Approximate values from a learned model.

Calculations on amorphous Sc0.8Nb0.2O1.7 on GaN with ML-r2SCAN with hybrid band edges (remark: a learned potential made the glass; this method failed a lab check) yield an electron barrier of 1.36 eV. With ML-r2SCAN+rVV10, we obtain for amorphous Bi61Zr31W8 oxide (remark: a learned potential made the glass) a formation energy of -2.20 eV/atom. With ML-RPBE, we obtain for the (310) surface of HfMn9AlSi3Ge2 in Immm an adsorption energy of H by RPBE of -0.75 eV. With ML-r2SCAN with HSE06 band edges, we obtain for an Al-on-Zn substitution in Ba3ZnNb2O9 in P-3m1, #164 (in the growth that favours it most) (remark: further charges may be stable) a formation energy with Fermi level in mid gap of -1.19 eV. With ML-r2SCAN, we obtain for Y6CO3N2 in C2/m a plasma frequency of 4.92 eV. With ML-r2SCAN, we obtain for CaLaF5 in C2/c, #15 an estimated band gap of 7.13 eV. With ML-r2SCAN+rVV10, we obtain for GaCuO2(11-1) surface in P1, #1 a surface energy of 1.06 J/m². Calculations on Zr3TaTiNb3O18 in P21/m, #11 (at 300 K) with ML-r2SCAN yield an isotopically pure lattice thermal conductivity of 3.5 W/(m K). Calculations on crystalline Ag3Re on top of amorphous Al2O3, with 7 interfacial O atoms per nm² with ML-r2SCAN (remark: a learned potential made the glass) yield a unrelaxed work of separation of 2.17 J/m². With ML-r2SCAN, we obtain for Sr3Rh(CN)3 in P63/m a static dielectric constant of 12.3. Calculations on amorphous B62Te29Zr9 oxide with ML-r2SCAN+rVV10 (remark: a learned potential made the glass) yield a formation energy of -2.14 eV/atom. Calculations on Ca4Sb2O(001) grown on hexagonal BN(0001) with ML-r2SCAN+rVV10 with HSE06 band edges yield a valence offset (film less substrate) of 3.27 eV. Calculations on Fm-3m Rh(110) on R-3m Bi2Te2S(0001) with ML-r2SCAN+rVV10 (remark: this method failed a lab check) yield a work of separation of 2.22 J/m². With ML-r2SCAN, we obtain for Co3Ni3Cu(100) surface in Pmma, #51 a work function of 4.94 eV. Calculations on ZrTaSi4(110) surface in F222, #22 with an ML model of the study of adsorption in HSE06 (starting from r2SCAN+rVV10's structures) yield an adsorption energy of O by HSE06 of -1.48 eV. With ML-r2SCAN+U+rVV10, we obtain for BiBr2Cl in C2/m, #12 an electron effective mass of 0.69 electron masses.